# A fitted model's guesses for materials that may not exist (not calculations)

At the ML-r2SCAN+rVV10 level, amorphous PbO-La2O3 (molar ratio 70.1:29.9) (remark: a learned potential made the glass) shows a formation energy of -2.36 eV/atom.